Properties predicted by machine learning for known or invented materials

Zn2Co6IrPdRh6 (P-1)
functional: ML-r²SCAN
R at λ = 450 nm: 64.1 %